crystal & functional & remark & work of separation (WoS) [J/m²] \\
\hline
tetragonal TiAl$_{3}$(101) deposited on cubic GaSb(110) & ML-r2SCAN+rVV10 & this method failed a lab check & 1.89 \\
Tl2PtCl6 (111) (Fm-3m) on Al2O3 (01-12) (R-3c), coincidence cell 3 & ML-r2SCAN+rVV10 & this method failed a lab check & 0.43 \\
B1 LiF(100) deposited on GaSe(0001) [P6$_{3}$/mmc] & ML-r2SCAN+rVV10 & this method failed a lab check & 0.24 \\
trigonal MgI$_{2}$(0001) deposited on rhombohedral KErS$_{2}$(10$\bar{1}$4), fit 2 & ML-r2SCAN+rVV10 & this method failed a lab check & 0.23 \\
Fm-3m K2PdCl6(110) on I4/mcm Nb5Ge3(110) & ML-r2SCAN+rVV10 & this method failed a lab check & 2.58 \\
Pm-3m CsCl(110) on Pm-3n W(110) & ML-r2SCAN+rVV10 & this method failed a lab check & 0.87 \\
cubic MgRh$_{2}$O$_{4}$(100) deposited on tetragonal InGaAs$_{2}$(112) [zincblende (110)] & ML-r2SCAN+rVV10 & this method failed a lab check & 2.43 \\
tetragonal FePd(001) deposited on Ca$_{3}$As$_{2}$O$_{8}$(01$\bar{1}$5) [R$\bar{3}$m] & ML-r2SCAN+rVV10 & this method failed a lab check & 1.68 \\
tetragonal TiAlN$_{2}$(001) [rock salt (100)] deposited on A15 W(111) & ML-r2SCAN+rVV10 & this method failed a lab check & 4.03 \\
anti-ThCr2Si2-type Gd$_{2}$BiO$_{2}$(101) deposited on palmierite-type Ba$_{3}$P$_{2}$O$_{8}$(01$\bar{1}$5) & ML-r2SCAN+rVV10 & this method failed a lab check & 0.94 \\
cubic CsPbF$_{3}$(110) deposited on hexagonal WSe$_{2}$(0001) & ML-r2SCAN+rVV10 & this method failed a lab check & 0.22 \\
cubic BP(110) deposited on cubic K$_{2}$Se(111) & ML-r2SCAN+rVV10 & this method failed a lab check & 0.29 \\
Pnma Ni2Si(001) on I-42d AgInTe2(110) & ML-r2SCAN+rVV10 & this method failed a lab check & 1.59 \\
tetragonal Cr$_{5}$B$_{3}$(112) deposited on rhombohedral Al$_{2}$O$_{3}$(0001) & ML-r2SCAN+rVV10 & this method failed a lab check & 2.33 \\
P6422 TaSi2(0001) on P63mc Ru7B3(10-10) & ML-r2SCAN+rVV10 & this method failed a lab check & 5.15 \\
hexagonal BN(0001) deposited on orthorhombic Sb$_{2}$Se$_{3}$(100), fit 2 & ML-r2SCAN+rVV10 & this method failed a lab check & 0.24 \\
tetragonal Ta$_{2}$Se(001) deposited on tetragonal Ba$_{4}$As$_{2}$O(001) & ML-r2SCAN+rVV10 & this method failed a lab check & 0.48 \\
SiO$_{2}$(001) [P4$_{1}$2$_{1}$2] deposited on trigonal CaZn$_{2}$As$_{2}$(0001) & ML-r2SCAN+rVV10 & this method failed a lab check & 1.31 \\
P4/nmm WO3(001) on F-43m GaP(110) & ML-r2SCAN+rVV10 & this method failed a lab check & 0.57 \\
tetragonal Ag$_{4}$SiO$_{4}$(110) deposited on tetragonal CuInSe$_{2}$(110), fit 2 & ML-r2SCAN+rVV10 & this method failed a lab check & 0.99 \\
Nowotny–Juza LiZnN(110) deposited on orthorhombic Rb$_{2}$Se$_{3}$(010) & ML-r2SCAN+rVV10 & this method failed a lab check & 0.63 \\
orthorhombic NiSi(011) deposited on cubic NaCl(100), fit 2 & ML-r2SCAN+rVV10 & this method failed a lab check & 0.31 \\
cubic RbH(110) deposited on rhombohedral Ga$_{2}$O$_{3}$(0001) & ML-r2SCAN+rVV10 & this method failed a lab check & 1.50 \\
monoclinic HfSe$_{3}$(10$\bar{1}$) deposited on hexagonal MnSb(10$\bar{1}$0) & ML-r2SCAN+rVV10 & this method failed a lab check & 0.66 \\
Im-3m Li(110) on I4/mmm CsAuCl3(001) & ML-r2SCAN+rVV10 & this method failed a lab check & 1.75 \\
body-centered cubic Mo(110) deposited on monoclinic HfZrO$_{4}$(102) [ferroelectric hafnia (210)] & ML-r2SCAN+rVV10 & this method failed a lab check & 1.84 \\
cubic CdTe(110) deposited on cubic SnTe(100) & ML-r2SCAN+rVV10 & this method failed a lab check & 0.37 \\
Pm-3m NbO(100) on P4/nmm HfSiS(001) & ML-r2SCAN+rVV10 & this method failed a lab check & 2.18 \\
Pm-3m NiAl(110) on P3121 Te(10-10) & ML-r2SCAN+rVV10 & this method failed a lab check & 1.27 \\
delafossite PtCoO$_{2}$(01$\bar{1}$2) deposited on tetragonal InGaAs$_{2}$(100) [zincblende (110)] & ML-r2SCAN+rVV10 & this method failed a lab check & 1.16 \\
cubic KCl(100) deposited on cubic PbS(110), fit 2 & ML-r2SCAN+rVV10 & this method failed a lab check & 0.27 \\
bcc Cr(111) deposited on tetragonal HgCdTe$_{2}$(100) [zincblende (110)] & ML-r2SCAN+rVV10 & this method failed a lab check & 2.00 \\